These calculated values have been blurred a little, so none is exact

approximate HSE06 run on α-Al2O3, La on Al's site next to Ti on Al's site finished: pair binding energy at total charge 0 = 0.33 eV
approximate HSE06 run on monoclinic HfO2 [P21/c], Sc on Hf's site next to Ta on Hf's site (remark: the host may rearrange around Sc_Hf(+1)) finished: binding energy with the Fermi level at the host's own trapped hole's level = -0.08 eV
approximate HSE06 run on diamond cubic Si [Fd-3m], 1NN complex of the H_i defect with the C_Si substitutional defect finished: binding energy for all-neutral constituents = 0.76 eV
approximate HSE06 run on 4H-SiC, Mg at a site normally held by Si as a nearest neighbour of an extra H atom between lattice sites finished: neutral binding energy = 3.58 eV
approximate HSE06 run on hexagonal GaN, nearest-neighbor pair of a V_N vacancy and an Al atom occupying a Ga site finished: transition level above valence band (+3/+1) = -0.05 eV
approximate r2SCAN run on HfZrO4 [Pc], As_i(-1), ordered ferroelectric finished: migration barrier (along [0 0 1]) = 0.45 eV
approximate HSE06 run on alpha-quartz SiO2, complex of a B_Si substitution and a Li_i interstitial finished: pair binding energy for a Fermi level at the valence band's top = -0.18 eV
approximate r2SCAN run on GeO2, vacancy-assisted La on Ge sites (with V_Ge) in charge state -5, rutile finished: activation energy for migration (along [0 0 1]) = 2.59 eV